ML estimates for real and hypothetical materials (not first-principles results).

orthorhombic Ge4OF6 in P212121 was studied in ML-r²SCAN, where its electronic polarisability equals 17 Å³ per formula unit. SrCaVN3 in R3m was studied in ML-HSE06, where its electronic polarisability equals 13 Å³ per formula unit.